Rough figures, taken from calculations and perturbed at random

A H atom at an interstitial site paired with an O_i interstitial in monoclinic HfO2 (space group P21/c) was studied in approximate HSE06, where its energy released by the reaction H_i(-1) + O_i(-2) → H_i–O_i(-3) equals -0.28 eV. Within approximate HSE06, Nb at a Zr site next to an O atom at an interstitial site in monoclinic ZrO2 is found to have a binding energy for all-neutral constituents of 0.66 eV. Within approximate HSE06, O on the N sublattice immediately neighbouring Fe at a site normally held by Ga in wurtzite GaN (space group P63mc) is found to have a binding energy (positive if they attract) (Fe_Ga(0) + O_N(+1) → Fe_Ga–O_N(+1)) of 0.06 eV. Substitutional La on the Al site and the F_O substitutional defect side by side in α-Al2O3 (space group R-3c) was studied in approximate HSE06 (remark: the host may rearrange around F_O–La_Al(+3)), where its fixed-charge binding energy (q = +3) equals -0.43 eV.